CH4WN2O4 (P2/c, #13) / ML-r2SCAN+rVV10 / hole DOS mass mdh 7.4 mₑ
LiZnN (Pmc21, #26) / ML-r²SCAN / hole DOS mass mdh 1.51 mₑ
CdAgF6 (P-1, #2) / ML-r²SCAN / hole DOS mass mdh 6.1 mₑ
Ca3Ga2N4 (C2/c, #15) / ML-r²SCAN / hole DOS mass mdh 1.00 mₑ
C8H8N2Cl2 (P-1, #2) / ML-r2SCAN+rVV10 / hole DOS mass mdh 7.2 mₑ
Al3Ag3RuI15 (I-4, #82) / ML-r2SCAN+rVV10 / hole DOS mass mdh 3.71 mₑ
FrBeScTe3 (Cmcm, #63) / ML-r²SCAN / hole DOS mass mdh 0.69 mₑ
Li6GeF8 (Fm-3m) / ML-r²SCAN / hole DOS mass mdh 9.3 mₑ
RbK4Cl5 (Immm, #71) / ML-r2SCAN+rVV10 / hole DOS mass mdh 6.4 mₑ
MnSn2IO8 (Cmmm, #65) / ML-r2SCAN+U / hole DOS mass mdh 5.2 mₑ
RuPbAu2O4 (P-1, #2) / ML-r²SCAN / hole DOS mass mdh 1.67 mₑ
Ga3Ag3SnS8 (R-3m, #166) / ML-r²SCAN / hole DOS mass mdh 2.74 mₑ
TlPuTe2 (P63/mmc) / ML-r2SCAN+rVV10 / hole DOS mass mdh 1.07 mₑ
Tm2TeS2 (Immm, #71) / ML-r2SCAN+rVV10 / hole DOS mass mdh 0.89 mₑ
CaSiSe3 (C2/m, #12) / ML-r2SCAN+rVV10 / hole DOS mass mdh 1.87 mₑ
Fr2Ce2MgS6 (C2/m, #12) / ML-r2SCAN+rVV10 / hole DOS mass mdh 5.9 mₑ
PrAgSe2 (P21/c, #14) / ML-r2SCAN+rVV10 / hole DOS mass mdh 0.70 mₑ
Ba3Zr3WN8 (R-3m, #166) / ML-r²SCAN / hole DOS mass mdh 1.22 mₑ
NaBe(NH)(NH2) (Pnma, #62) / ML-r²SCAN / hole DOS mass mdh 5.3 mₑ
Cs2Rb10Na3Tl5F30 (Fm-3m, #225) / ML-r²SCAN / hole DOS mass mdh 18.7 mₑ
BeZn2N2 (I-42d, #122) / ML-r²SCAN / hole DOS mass mdh 1.78 mₑ
LaPTeSe3 (P-1, #2) / ML-r2SCAN+rVV10 / hole DOS mass mdh 1.94 mₑ
Cs2Cu(CO3)2 (Fdd2, #43) / ML-r²SCAN / hole DOS mass mdh 11.4 mₑ
RbMgScTe3 (I-42d) / ML-r2SCAN+rVV10 / hole DOS mass mdh 1.36 mₑ
C16H12ReN2O4 (P-1, #2) / ML-r2SCAN+rVV10 / hole DOS mass mdh 11.8 mₑ
Rb2CaZrTe4 (P2/m) / ML-r2SCAN+rVV10 / hole DOS mass mdh 0.78 mₑ
PrIrF7 (P21/c, #14) / ML-r²SCAN / hole DOS mass mdh 17.1 mₑ
BaGa2UCl8 (Pmmm) / ML-r2SCAN+rVV10 / hole DOS mass mdh 2.20 mₑ
CuIn3P2S2 (P-1, #2) / ML-r²SCAN / hole DOS mass mdh 1.77 mₑ
CrNbF4 (C2/m, #12) / ML-r2SCAN+U / hole DOS mass mdh 7.6 mₑ
Sr2CrO3I (P4/nmm, #129) / ML-r2SCAN+U+rVV10 / hole DOS mass mdh 4.9 mₑ
Ba2O(SO4) (Ibam, #72) / ML-r²SCAN / hole DOS mass mdh 5.1 mₑ